Neural-network predictions for real and hypothetical materials (not simulated directly)

CaInRhSi2 [#119] by ML-r2SCAN -> plasma frequency ωp 4.19 eV
YPd6Au6 [Immm] by ML-r2SCAN -> plasma frequency ωp 4.34 eV
Bi(0001) on ZrO2(101) (tetragonal zirconia structure) by ML-r2SCAN+rVV10 with HSE06 band edges -> Schottky barrier Φn 1.68 eV
lead hafnate/strontium hafnate (substrate: KNbO3(001)) by an ML model of a dielectric-dependent hybrid+SOC (remark: this method failed a lab check) -> electron barrier from PbHfO3 into SrHfO3 2.15 eV
Nb3Te4 [#12], Te diffusion via vacancies, path: the easiest by ML-r2SCAN on a learned potential's paths -> migration barrier Em 1.56 eV
Y2ZnO2 [#139] by ML-r2SCAN -> heat of formation -2.60 eV per atom
ordered Mg0.4Cd0.6S [#119] by ML-r2SCAN -> optical dielectric constant calculated with r2SCAN 4.69
1L molybdenum disulfide channel with an a-Er0.6Ta0.4O1.9 dielectric by ML-r2SCAN with hybrid band edges (remark: a learned potential made the glass; this method failed a lab check; 4f levels left out) -> conduction band offset (Er0.6Ta0.4O1.9 minus MoS2) 2.51 eV
Ca3Mo2O9 [#11], missing O atom (v_O) by ML-HSE06 (remark: further charges may be stable) -> (0/−1) defect level above the top of the valence band 4.46 eV
Rh in Cu at 650 K by ML-r2SCAN -> free energy of grain boundary segregation -0.13 eV
Sn2GeSe6 [#11] by ML-r2SCAN -> heat of formation -0.34 eV per atom
Hf8Ti3Te7As2Se35 [#123] by ML-LDA -> B0 37.5 GPa